# Learned estimates of DFT results (not simulated directly)

MnRuBe4 (space group R3m) / ML-r2SCAN / tensile modulus 343 GPa
orthorhombic gallium calcium oxide (Ga$_2$CaO$_4$) (space group Ama2) / ML-r2SCAN / highest thickness coupling coefficient k_t² 4.06 %